Q: What does ML-HSE06 give for the (102̄) Y₂OsO₆ surface (No. 14) (from the bulk band edges)?
A: The valence band maximum below the vacuum level is 6.7 eV.

Q: What does ML-HSE06 give for the (10-12) surface of MgBe2N2 (P-3m1) (from the bulk band edges)?
A: The valence band maximum below the vacuum level is 4.9 eV.

Task: estimate the ML-HSE06 result for the (0001) BaZrTeO₆ surface (No. 188) (from the bulk band edges).
Answer: valence band maximum below the vacuum level 5.4 eV

Q: What does ML-r2SCAN give for the (011̄) Cu(SCN)₂ surface (No. 2) (from the bulk band edges)?
A: The valence band maximum below the vacuum level is 6.3 eV.

Q: What does ML-r2SCAN give for the (101̄4) FeBO₃ surface (No. 167) (from the bulk band edges)?
A: The valence band maximum below the vacuum level is 7.8 eV.

Task: estimate the ML-HSE06 result for the (010) surface of Mg3N2 (Amm2) (from the bulk band edges).
Answer: valence band maximum below the vacuum level 4.7 eV

Q: What does ML-HSE06 give for the (314̄2) BaZnPF surface (No. 155) (from the bulk band edges)?
A: The valence band maximum below the vacuum level is 3.8 eV.

Task: estimate the ML-HSE06 result for the (001) PrCuO₃ surface (No. 57) (from the bulk band edges) (remark: 4f levels left out).
Answer: valence band maximum below the vacuum level 6.8 eV

Task: estimate the ML-HSE06 result for the (103) Rb₂NaTaSe₄ surface (No. 70) (from the bulk band edges).
Answer: valence band maximum below the vacuum level 5.3 eV

Task: estimate the ML-r2SCAN result for the (11-20) surface of CoSb7Cl12 (R-3) (from the bulk band edges).
Answer: valence band maximum below the vacuum level 5.9 eV

Task: estimate the ML-HSE06 result for the (010) CaAg₅SbO₆ surface (No. 55) (from the bulk band edges).
Answer: valence band maximum below the vacuum level 6.1 eV

Q: What does ML-r2SCAN+rVV10 give for the (001) ordered In₀.₅Ga₀.₅P surface (No. 115) (from the bulk band edges)?
A: The valence band maximum below the vacuum level is 5.0 eV.

Task: estimate the ML-r2SCAN result for the (110) BaBe₃Ti₄O₁₂ surface (No. 107) (from the bulk band edges).
Answer: valence band maximum below the vacuum level 6.5 eV

Task: estimate the ML-r2SCAN result for the (10-10) surface of Sr4Nb2O9 (P63/m) (from the bulk band edges).
Answer: valence band maximum below the vacuum level 4.5 eV

Task: estimate the ML-r2SCAN result for the (21-30) surface of Sr3AlN3 (P63/m) (from the bulk band edges).
Answer: valence band maximum below the vacuum level 2.5 eV

Task: estimate the ML-HSE06 result for the (101̄) MgV₂O₆ surface (No. 12) (from the bulk band edges).
Answer: valence band maximum below the vacuum level 9.1 eV

Task: estimate the ML-HSE06 result for the (101) Rb₂YCl₃ surface (No. 62) (from the bulk band edges).
Answer: valence band maximum below the vacuum level 2.7 eV

Task: estimate the ML-r2SCAN+rVV10 result for the (100) Li₅GaS₄ surface (No. 111) (from the bulk band edges).
Answer: valence band maximum below the vacuum level 5.7 eV

Q: What does ML-r2SCAN give for the (102) surface of Ga4CON2 (I-42m) (from the bulk band edges)?
A: The valence band maximum below the vacuum level is 5.8 eV.

Q: What does ML-HSE06 give for the (100) K₂TaSbO₆ surface (No. 123) (from the bulk band edges)?
A: The valence band maximum below the vacuum level is 6.1 eV.

Q: What does ML-HSE06 give for the (001) surface of Gd2Ti2O5S2 (I4/mmm) (from the bulk band edges)?
A: The valence band maximum below the vacuum level is 6.9 eV.

Task: estimate the ML-HSE06 result for the (001) AgCd₂AlTe₄ surface (No. 121) (from the bulk band edges).
Answer: valence band maximum below the vacuum level 5.5 eV

Task: estimate the ML-r2SCAN+rVV10 result for the (104̄) Ba₃In₆Te₂Se₂S₄O₄ surface (No. 2) (from the bulk band edges).
Answer: valence band maximum below the vacuum level 5.5 eV

Task: estimate the ML-r2SCAN+U result for the (11-20) surface of Sr3NiSnO6 (R-3c) (from the bulk band edges).
Answer: valence band maximum below the vacuum level 3.7 eV